Rh7In3 (C2/m) by ML-r2SCAN => ρλ along the worst axis 20 ×10⁻¹⁶ Ω m²